Properties predicted by machine learning for materials that may not exist (not simulated directly).

Calculations on amorphous silicon-tellurium (17 at.% Si and 83 at.% Te) with ML-r2SCAN+D3 (remark: a learned potential made the glass) yield a form. energy of 0.07 eV/atom.
With ML-HSE06 hybrid DFT, we obtain for a H interstitial (Hᵢ) in B2 Ba1 H8 (#12) (remark: further charges may be stable) a (+1/0) defect level above the top of the valence band of 3.83 eV.
With ML-r2SCAN+U, we obtain for As1 Mn1 O5 (#15) (at 300 K) an isotope-pure lattice thermal conductivity (LTC) of 6.5 W/(m K).
With ML-r2SCAN and r2SCAN+rVV10, we obtain for In3 N1 P2 (#9) an electronic contribution to the dielectric constant of 10.3.
With ML-r2SCAN meta-GGA, we obtain for Fe₃Cr in contact with amorphous Al₂O₃ (remark: a learned potential made the glass) an unrelaxed work of separation of 2.13 J m⁻².
With ML-r2SCAN meta-GGA, we obtain for the interface between Gd and AlP (001) an areal energy density of the interface of -2.07 J m⁻².
With ML-r2SCAN meta-GGA, we obtain for B1 F1 Ge1 O3 (#146) a compression modulus of 24.3 GPa.
With ML-r2SCAN with hybrid band edges, we obtain for the amorphous Nd₀.₇La₀.₃O₁.₀₉N₀.₂₇/GaN insulator-semiconductor interface (remark: a learned potential made the glass; this method failed a lab check; 4f levels left out) a conduction-band offset ΔEc (Nd₀.₇La₀.₃O₁.₀₉N₀.₂₇ relative to GaN) of 0.78 eV.
Calculations on SrMgBeF6 (P21) with ML-r2SCAN meta-GGA yield a mh of 18.0 m_e.
With ML-r2SCAN+rVV10, we obtain for Cd and Zn on each other's sites in Cd1 Te3 Zn2 (#9) (charge: 0) a total energy change on exchanging the positions of two nearby atoms of -0.01 eV.
Calculations on Cd2ZnPSCl (P-1) with ML-r2SCAN+D4 yield an elastic shear modulus of 13.6 GPa.
Calculations on a neutral Zn vacancy in MgGa2GeZn4 (I-42m) (Zn-rich) with ML-r2SCAN meta-GGA yield a defect formation energy of 0.11 eV.
With ML-r2SCAN meta-GGA, we obtain for ScNO4 (Cmmm) an electronic contribution to the dielectric constant of 3.65.
Calculations on amorphous Hf51Ta28La21 oxide with ML-r2SCAN with HSE06's shift (remark: a learned potential made the glass; this method failed a lab check) yield an estimated Tauc-plot optical bandgap of 5.07 eV.
Calculations on the junction between BaTiO₃ and K₀.₅Ag₀.₅Ta₀.₇₅Sb₀.₂₅O₃, (001) orientation, at the in-plane lattice constant of Ba₀.₅Pb₀.₅TiO₃ with an ML model of a dielectric-dependent hybrid + SOC (remark: this method failed a lab check) yield a hole barrier from BaTiO₃ into K₀.₅Ag₀.₅Ta₀.₇₅Sb₀.₂₅O₃ of 0.35 eV.
With ML-r2SCAN+rVV10 with HSE06 band edges, we obtain for a FeAl₆ (100)/SrCaGe (100) Schottky contact (remark: this method failed a lab check) an electron barrier height of 0.31 eV.
With ML-r2SCAN+rVV10, we obtain for Ag and Sb on each other's sites in Ag1 Ba1 Sb1 (#194) (charge: 0) a total energy change on exchanging the positions of two nearby atoms of 2.39 eV.
With ML-r2SCAN+rVV10, we obtain for La2MoO5(O2) (P3) an estimated band gap of 2.33 eV.
With ML-HSE06 hybrid DFT, we obtain for VH10Ir2 (P-1) an estimated band gap of 1.63 eV.
With ML-r2SCAN+rVV10 with HSE06 band edges, we obtain for AlF₃ (0001) grown on YScO₃ (001) a hole barrier from AlF₃ into YScO₃ of -4.02 eV.
Calculations on cubic langbeinite Rb₂Cd₂(SO₄)₃ with ML-r2SCAN meta-GGA yield an electron band mass of 0.53 m_e.
Calculations on Au1 La2 Pt3 Sn4 (#115) with ML-r2SCAN meta-GGA yield a Drude plasma frequency of 4.73 eV.
With ML-r2SCAN+U, we obtain for the Ba1 Bi1 F6 Rb1 (010) surface (#9) (from the bulk band edges) an E_vac − E_VBM of 7.00 eV.
With ML-r2SCAN meta-GGA, we obtain for amorphous nickel-iron-boron (63 at.% Ni, 29 at.% Fe and 8 at.% B) (remark: a learned potential made the glass) an energy of formation from the elements of 0.03 eV/atom.